Estimated by a model fitted to DFT

4H-SiC, nearest-neighbor pair of H replacing a Si atom and substitutional As on the Si sublattice by ML-estimated HSE06 -> reaction energy gain for As_Si(+1) + H_Si(-2) → As_Si–H_Si(-1) 1.1 eV
baddeleyite-type HfO2, complex of substitutional Li on the Hf site and a single Fe atom replacing Hf at nearest-neighbour separation by ML-predicted HSE06 -> association energy for Fe_Hf(+1) + Li_Hf(0) → Fe_Hf–Li_Hf(+1) 0.58 eV
alpha-Al2O3 (space group R-3c), W atom occupying an Al site beside Ge replacing an Al atom by estimated HSE06 (remark: shallow levels aren't counted) -> E_C − ε(+4/+3) 6.24 eV